Predictions of a model fitted to DFT for known or invented materials (not first-principles results)

Crystal & Functional & Interface energy E$_{int}$ [J m-2] \\
\hline
Lu$_3$Si$_5$/InGaP$_2$(110) & ML-DFT (r2SCAN) & -0.09 \\